Approximate values: calculated results with some random noise added.

The approximate HSE06 functional places the E_seg (relative to bulk InP) for Be substituting for Al or In at the In0.5Al0.5As/InP(001) interface (1.43×10¹⁴ cm⁻²) at -0.2 eV.
Entry for ZrSiSe(001)/SrCO3(101) (remark: this method failed a lab check: a barrier's change between two metals on one substrate): approximate r²SCAN+rVV10 with HSE06 band edges ΦBp = 1.71 eV.
In this work, the energy barrier for three-dimensional migration for interstitial P diffusion in bixbyite yttrium sesquioxide (net charge +5) (remark: r2SCAN's barrier changed by -0.50 eV from the smaller supercell to the larger, so it may not be converged in the cell's size) at the approximate HSE06 level is 2.9 eV.
For ZnSe(100) grown on AgCuS(010), approximate r²SCAN+rVV10 gives the ideal work of separation as about 0.95 J/m2.
If approximate HSE06 is used for the complex formed by a Sr-on-Hf substitution and a Sr-on-Hf substitution in hafnium zirconate (#7, long-range-ordered alloy), the resulting Eb (Sr_{Hf}[2−] + Sr_{Hf}[0] ⇌ (Sr_{Hf}–Sr_{Hf})[2−], positive if bound) is -0.01 eV.
According to approximate LDA (VASP, on a learned potential's structure, mesh ang: 32), the E_seg per defect for the Ru (10-11) grain boundary with O at interstitial site 1 equals about -1.6 eV.
Note on the complex formed by a Ta-on-Zr substitution and a Ga-on-Zr substitution in monoclinic zirconium(IV) oxide (#14) (remark: some electrons of Ga_Zr–Ta_Zr(-3) may be the host's own): trap level Et − Ev (3−/−) with approximate PBE0 is 5.53 eV.
Method: approximate r2SCAN; property: lowest energy found relative to the nearest-neighbour configuration for defects 5.67 Å apart in charge state 0; structure: the complex formed by a Sn-on-Ga substitution and a Be-on-Ga substitution in ZB gallium monoarsenide; value: 0.31 eV.
With approximate HSE06, the interstitial energy in the germanium interior with respect to the main interface site for O as an interstitial at the interface of Ge on Si(001) (1.69×10¹⁴ per cm²) (remark: a nearly equal site gives another shift) is about 1.68 eV.
Going by approximate HSE06, the migration barrier along [0 0 1] for Zr migration by the interstitial mechanism in HfO2 (Pca21, polar orthorhombic, charge +4) (remark: r2SCAN's barrier changed by +0.48 eV from the smaller supercell to the larger, so it may not be converged in the cell's size) should be 2.38 eV.
